Machine-learning estimates, not calculations

At the ML-predicted r2SCAN+rVV10 level, a cubic Mg3NF3(100)/tetragonal AgAlSe2(101) junction shows a work of separation of 0.53 J/m².

At the ML-predicted r2SCAN+rVV10 level, a cubic YH2(110)/cubic Cu3Au(100) junction shows a work of separation of 1.96 J/m².

At the ML-predicted r2SCAN+rVV10 level, a cubic HfB12(100)/tetragonal Ba3SiO5(001) junction (remark: this method failed a lab check: work of separation) shows a work of separation of 1.8 J/m².

According to ML-predicted r2SCAN+rVV10, an orthorhombic Pd3B(110)/orthorhombic InOF(011) junction (remark: this method failed a lab check: work of separation) has a work of separation of 1.37 J/m².

At the ML-predicted r2SCAN+rVV10 level, a cubic K2Pt(110)/cubic SrZrO3(110) junction shows a work of separation of 1.18 J/m².

At the ML-predicted r2SCAN+rVV10 level, a cubic SiGe(110)/monoclinic Pb2O3(100) junction shows a work of separation of 2.2 J/m².

According to ML-predicted r2SCAN+rVV10, an α-Pt2Si(112)/hexagonal YCuO2(11-20) junction (remark: this method failed a lab check: work of separation) has a work of separation of 1.34 J/m².

According to ML-predicted r2SCAN+rVV10, Pm-3m Ti3InN(110) on Cmcm LaRh(111) has a work of separation of 3.06 J/m².